Surrogate-model predictions

Calculations on interstitial F next to interstitial K in HfO2 (space group Pca21) with ML-estimated DFT-HSE06 (remark: shallow levels aren't counted) yield a transition level above valence band (+1/0) of 1 eV. With estimated DFT-HSE06, we obtain for migration of the Re_Si–V_Si pair in carborundum (SiC) (space group No. 216) (3C, 3+ charge state) a migration barrier of 5.94 eV.